At the ML-r2SCAN+rVV10 level, the (11-20) surface of Sr8FeP7 (P-6m2) shows a surface energy σ of 0.79 J/m2.
According to ML-HSE06, TiCoTe2O2 (P3121, No. 152) has an estimated bandgap of 0.00 eV.